Within ML-DFT-r2SCAN, Ba6Bi2Te3O18 [#71] is found to have an effective mass of electrons of 0.53 m₀.
Within ML-r2SCAN+rVV10, ScAl3N4 [#8] is found to have an effective mass of electrons of 0.39 m₀.
Rb2MgSe4 [#227] was studied in ML-r2SCAN+rVV10, where its effective mass of electrons equals 0.46 m₀.
Within ML-r2SCAN+U+rVV10, NaMnBr3 [R-3] is found to have an effective mass of electrons of 5.1 m₀.
K2AuI [#141] was studied in ML-r2SCAN+rVV10, where its effective mass of electrons equals 0.55 m₀.
Zn3Be10Te13 [#2] was studied in ML-r2SCAN, without spin-orbit coupling, over all directions, where its effective mass of electrons equals 0.48 m₀.
Sn3(PO4)F3 [#146] (carriers: electrons) was studied in ML-HSE06 with spin-orbit coupling where it matters, where its effective mass of electrons equals 1.30 m₀.
Within ML-r2SCAN+rVV10, TiO(CO3) [#14] is found to have an effective mass of electrons of 2.64 m₀.
Cs2Li2UTe4 [C2/m] was studied in ML-r2SCAN+rVV10, where its effective mass of electrons equals 6.6 m₀.
Within ML-r2SCAN+U, Se4VO12 [P1] is found to have an effective mass of electrons of 10.5 m₀.
CsLiMgP2O7 [Cmc21] was studied in ML-DFT-r2SCAN, where its effective mass of electrons equals 0.51 m₀.
K2Li2As2O7 [#1] was studied in ML-DFT-r2SCAN, where its effective mass of electrons equals 0.57 m₀.
Ca3FeNb2O9 [#12] was studied in ML-r2SCAN+U, where its effective mass of electrons equals 1.32 m₀.
Na2RbCa2Br7 [#139] was studied in ML-r2SCAN+rVV10, where its effective mass of electrons equals 0.39 m₀.
Within ML-r2SCAN+U, Co2MnTi3(AsO4)6 [P1] is found to have an effective mass of electrons of 21.4 m₀.
CsTeF5 [#62] was studied in ML-DFT-r2SCAN, where its effective mass of electrons equals 1.60 m₀.
Cs6AlTl2F18 [#5] was studied in ML-DFT-r2SCAN, where its effective mass of electrons equals 19.2 m₀.
Bi2SbPS8 [#5] was studied in ML-DFT-r2SCAN, where its effective mass of electrons equals 0.68 m₀.
Within ML-DFT-r2SCAN, Ga6(BO3)5F3 [#174] is found to have an effective mass of electrons of 0.49 m₀.
AgHg2BBr4Cl4 [#4] was studied in ML-DFT-r2SCAN, where its effective mass of electrons equals 0.54 m₀.
LiYS2 [#166] was studied in ML-DFT-r2SCAN, where its effective mass of electrons equals 0.51 m₀.
(NH4)2AsO3F [#2] was studied in ML-r2SCAN+rVV10, where its effective mass of electrons equals 0.62 m₀.
Mn2GaCr3Se8 [R-3m] was studied in ML-DFT-r2SCAN, where its effective mass of electrons equals 0.34 m₀.
Within ML-r2SCAN+rVV10, KTl2BrF2 [#11] is found to have an effective mass of electrons of 0.69 m₀.
Within ML-r2SCAN+rVV10, AuB26N27 [#8] is found to have an effective mass of electrons of 1.50 m₀.
Within ML-DFT-r2SCAN, In7GaPt4S16 [#15] is found to have an effective mass of electrons of 0.46 m₀.
Within ML-r2SCAN+rVV10, NiAl2S4 [#2] is found to have an effective mass of electrons of 1.68 m₀.
Tl2ZrW3O12 [R-3c] was studied in ML-DFT-r2SCAN, where its effective mass of electrons equals 2.61 m₀.
Li3Mo3P3N8O4 [#2] was studied in ML-r2SCAN+U, where its effective mass of electrons equals 3.2 m₀.
YWN3 [#26] was studied in ML-DFT-r2SCAN, where its effective mass of electrons equals 0.82 m₀.
Li2AlF5 [#63] was studied in ML-DFT-r2SCAN, where its effective mass of electrons equals 0.67 m₀.
Sr4N2Se [#63] was studied in ML-r2SCAN+rVV10, where its effective mass of electrons equals 0.32 m₀.